## Zr3Ni4As4 (110) (I-42m), from the bulk band edges
ML-r2SCAN results
ionization energy: 4.39 eV